Estimates, from a fitted model

# ML-estimated high-frequency dielectric constant; ML-estimated bandgap [eV]; ML-estimated melting point [K]; ML-estimated energy of formation [eV/atom]
ZnP₂Be₂O₈: 2.52 7.3 1377 -2.7
Ba10Ho3Ta5O27: 4.15 4.4 2474 -3.4
Fe₀.₈₂Cu₀.₁₈Bi₂S₄: 11.8 0.73 1036 -0.40
Li₀.₂La₀.₈TiO₃: 5.0 2.6 2058 -3.5
Pb₃MgTa₂O₉: 5.6 3.7 1596 -2.4
HfTe₂O₇: 4.16 3.6 1413 -2.0
ordered Rb₀.₅Li₀.₅Cl: 2.41 8.2 805 -2.2
KSrF₃: 1.92 10.3 1372 -3.7
Tm₂S₂O: 5.4 3.2 1968 -3.0
BaHf₄Cu₃S₁₂: 7.9 1.0 1529 -1.5
K₂ZnO₂: 2.87 3.7 1115 -1.6
La₀.₂Y₀.₈TaO₄: 4.39 4.7 2179 -3.5
chalcopyrite AgTlS₂: 7.9 1.3 895 -0.19
PrSr₆TaGe₂O₆: 6.6 1.2 1973 -2.4
Li₀.₂K₁.₈O: 2.80 3.1 964 -1.4
La₃Mn₃NiP₅O₉: 6.7 1.2 1538 -2.3